Estimates, from a fitted model

Columns: ML-estimated total thermal conductivity [W/(m K)]; ML-estimated Debye temperature [K]; ML-estimated atomic volume [Å^3]; ML-estimated formation enthalpy [eV per atom]; ML-estimated highest phonon frequency [cm^-1]
I₃Cl 0.65 104 40.3 -0.19 272
ZrNa₂TeO₆ (R3, No. 146) 3.64 562 12.00 -2.3 815
Cd0.92Zn0.08Te (F-43m) 2.91 164 32.9 -0.51 166
In0.88B0.12As 4.78 251 25.8 -0.21 481
gadolinium oxyorthosilicate 2.73 408 13.29 -3.7 986
LaSbPd 1.75 225 24.9 -1.2 177
Cu₂GaGdS₄ 1.25 295 19.56 -1.1 377
Hg₃C₈N₈ 2.21 131 19.10 0.58 2441